## B-terminated Mo2B(001) with a Ta(110) overlayer
ML-r2SCAN+rVV10 results
remark: this method failed a lab check
reversible work per unit area to separate the interface into two free surfaces: 5.5 J m-2

## CaWO4(112) with a CuZn(110) overlayer
ML-r2SCAN+rVV10 results
remark: this method failed a lab check
reversible work per unit area to separate the interface into two free surfaces: 0.5 J m-2

## CaWO4(001) with a TiAl(101) overlayer
ML-r2SCAN+rVV10 results
remark: this method failed a lab check
reversible work per unit area to separate the interface into two free surfaces: 1.4 J m-2

## Co(0001) on Ca-ended CaSnO3(010) (orthorhombic perovskite structure)
ML-r2SCAN+rVV10 results
remark: this method failed a lab check
reversible work per unit area to separate the interface into two free surfaces: 1.2 J m-2

## Ag(111) on Ti-ended Ti3SiC2(0001) (312 MAX structure)
ML-r2SCAN+rVV10 results
remark: this method failed a lab check
reversible work per unit area to separate the interface into two free surfaces: 3.3 J m-2

## Ni(001) on NiSi(210) (MnP structure)
ML-r2SCAN+rVV10 results
remark: this method failed a lab check
reversible work per unit area to separate the interface into two free surfaces: 4.1 J m-2

## B-terminated Mo2B(001) with a Re(0001) overlayer
ML-r2SCAN+rVV10 results
remark: this method failed a lab check
reversible work per unit area to separate the interface into two free surfaces: 5.3 J m-2

## Cu(111) on CaF2(110) (fluorite structure)
ML-r2SCAN+rVV10 results
remark: this method failed a lab check
reversible work per unit area to separate the interface into two free surfaces: 0.5 J m-2

## W2C(101) with a Rh(111) overlayer
ML-r2SCAN+rVV10 results
remark: this method failed a lab check
reversible work per unit area to separate the interface into two free surfaces: 4.7 J m-2

## Ta-terminated tungsten carbide-type TaN(0001) with a Pd(111) overlayer
ML-r2SCAN+rVV10 results
remark: this method failed a lab check
reversible work per unit area to separate the interface into two free surfaces: 5.8 J m-2

## Ta-terminated Ta2B(001) with a Pt(111) overlayer
ML-r2SCAN+rVV10 results
remark: this method failed a lab check
reversible work per unit area to separate the interface into two free surfaces: 6.0 J m-2

## Zn(0001) on CaF2(111) (fluorite structure)
ML-r2SCAN+rVV10 results
remark: this method failed a lab check
reversible work per unit area to separate the interface into two free surfaces: 0.3 J m-2

## PbF2(111) with a Re(0001) overlayer
ML-r2SCAN+rVV10 results
remark: this method failed a lab check
reversible work per unit area to separate the interface into two free surfaces: 0.9 J m-2

## Li2O(111) with an Al3Sc(111) overlayer
ML-r2SCAN+rVV10 results
remark: this method failed a lab check
reversible work per unit area to separate the interface into two free surfaces: 0.5 J m-2

## SrHfO3(001) with a Cu3Au(111) overlayer
ML-r2SCAN+rVV10 results
remark: this method failed a lab check
reversible work per unit area to separate the interface into two free surfaces: 1.1 J m-2

## La-terminated La2SiO5(010) with a RuAl(110) overlayer
ML-r2SCAN+rVV10 results
remark: this method failed a lab check
reversible work per unit area to separate the interface into two free surfaces: 1.1 J m-2

## LiGaO2(100) with an Al(111) overlayer
ML-r2SCAN+rVV10 results
remark: this method failed a lab check
reversible work per unit area to separate the interface into two free surfaces: 1.9 J m-2

## Sc(0001) on Ti-ended Ti2SnC(0001) (211 MAX structure)
ML-r2SCAN+rVV10 results
remark: this method failed a lab check
reversible work per unit area to separate the interface into two free surfaces: 3.5 J m-2

## TiSi(210) with an Al(001) overlayer
ML-r2SCAN+rVV10 results
remark: this method failed a lab check
reversible work per unit area to separate the interface into two free surfaces: 2.3 J m-2

## KMgF3(110) with a Na(110) overlayer
ML-r2SCAN+rVV10 results
remark: this method failed a lab check
reversible work per unit area to separate the interface into two free surfaces: 0.4 J m-2

## Pt3Sn(111) on MoO2(100) (tugarinovite structure)
ML-r2SCAN+rVV10 results
remark: this method failed a lab check
reversible work per unit area to separate the interface into two free surfaces: 1.4 J m-2

## W-terminated WC(0001) with a Cu3Au(111) overlayer
ML-r2SCAN+rVV10 results
remark: this method failed a lab check
reversible work per unit area to separate the interface into two free surfaces: 4.0 J m-2

## Pd2Si(10−11) with a Tl(0001) overlayer
ML-r2SCAN+rVV10 results
remark: this method failed a lab check
reversible work per unit area to separate the interface into two free surfaces: 1.6 J m-2

## ZrSi2(001) with an Au(001) overlayer
ML-r2SCAN+rVV10 results
remark: this method failed a lab check
reversible work per unit area to separate the interface into two free surfaces: 2.7 J m-2